{"compound": "Ca-Co-Ga compound Ca6CoGa2", "space_group": "P-62m, #189", "method": "ML-DFT (r2SCAN)", "plasmonic quality −ε1/ε2 at 633 nm": 0.63}
{"compound": "Sc2Pt2GaMg3", "space_group": "Cm", "method": "ML-DFT (r2SCAN)", "plasmonic quality −ε1/ε2 at 633 nm": 0.32}
{"compound": "magnesium niobium germanide (MgNbGe2)", "space_group": "P4/mmm, #123", "method": "ML-DFT (r2SCAN)", "plasmonic quality −ε1/ε2 at 633 nm": 0.11}
{"compound": "hafnium nickel phosphide (HfNi4P2)", "space_group": "I41/amd, #141", "method": "ML-DFT (r2SCAN)", "plasmonic quality −ε1/ε2 at 633 nm": 0.06}
{"compound": "Pd-Zr-Ga compound PdZrGa6", "space_group": "P-4m2, #115", "method": "ML-DFT (r2SCAN)", "plasmonic quality −ε1/ε2 at 633 nm": 0.10}
{"compound": "YThAs2", "space_group": "I41/amd", "method": "ML-DFT (r2SCAN)", "plasmonic quality −ε1/ε2 at 633 nm": 0.02}
{"compound": "SbAuGa4", "space_group": "P4/mmm, #123", "method": "ML-DFT (r2SCAN)", "plasmonic quality −ε1/ε2 at 633 nm": 0.65}
{"compound": "LaY2Cu19Pd3", "space_group": "P-4m2", "method": "ML-DFT (r2SCAN)", "plasmonic quality −ε1/ε2 at 633 nm": 0.51}
{"compound": "Cu6Ir5Ag", "space_group": "Immm", "method": "ML-DFT (r2SCAN)", "plasmonic quality −ε1/ε2 at 633 nm": 0.52}
{"compound": "Ac-In-Ga-Ir compound Ac3In2GaIr3", "space_group": "Pmmm, #47", "method": "ML-DFT (r2SCAN)", "plasmonic quality −ε1/ε2 at 633 nm": 0.04}
{"compound": "barium copper selenide (BaCuSe2)", "space_group": "P4/nmm, #129", "method": "ML-r2SCAN+rVV10", "plasmonic quality −ε1/ε2 at 633 nm": 0.00}
{"compound": "Si6Co", "space_group": "R-3, #148", "method": "ML-DFT (r2SCAN)", "plasmonic quality −ε1/ε2 at 633 nm": 0.06}
{"compound": "Ta3Ir4", "space_group": "I4/mmm", "method": "ML-DFT (r2SCAN)", "plasmonic quality −ε1/ε2 at 633 nm": 0.00}
{"compound": "Ta-Ni-Sn compound TaNi6Sn", "space_group": "P4/mmm, #123", "method": "ML-DFT (r2SCAN)", "plasmonic quality −ε1/ε2 at 633 nm": 0.22}
{"compound": "yttrium lanthanum selenide (Y3La4Se8)", "space_group": "Cmcm, #63", "method": "ML-DFT (r2SCAN)", "plasmonic quality −ε1/ε2 at 633 nm": 0.01}
{"compound": "BaNi2Zn5", "space_group": "Immm", "method": "ML-DFT (r2SCAN)", "plasmonic quality −ε1/ε2 at 633 nm": 0.79}
{"compound": "strontium indium gallium germanide (SrIn2GaGe)", "space_group": "C2/m, #12", "method": "ML-DFT (r2SCAN)", "plasmonic quality −ε1/ε2 at 633 nm": 0.16}
{"compound": "Y3Ga2B4Rh9", "space_group": "P-1", "method": "ML-DFT (r2SCAN)", "plasmonic quality −ε1/ε2 at 633 nm": 0.02}
{"compound": "Au3Ni8Cu", "space_group": "R3m", "method": "ML-DFT (r2SCAN)", "plasmonic quality −ε1/ε2 at 633 nm": 0.60}
{"compound": "DyPdGa", "space_group": "Pnma", "method": "ML-DFT (r2SCAN)", "plasmonic quality −ε1/ε2 at 633 nm": 0.49}
{"compound": "Y-Ti-Pt-Al compound YTiPt4Al2", "space_group": "I41/amd, #141", "method": "ML-DFT (r2SCAN)", "plasmonic quality −ε1/ε2 at 633 nm": 0.02}
{"compound": "Rh-Ga-V compound Rh4GaV", "space_group": "Cmcm, #63", "method": "ML-DFT (r2SCAN)", "plasmonic quality −ε1/ε2 at 633 nm": 0.13}
{"compound": "ZrCu4Au", "space_group": "F-43m", "method": "ML-DFT (r2SCAN)", "plasmonic quality −ε1/ε2 at 633 nm": 0.09}
{"compound": "YMgZnPd", "space_group": "F-43m", "method": "ML-DFT (r2SCAN)", "plasmonic quality −ε1/ε2 at 633 nm": 1.64}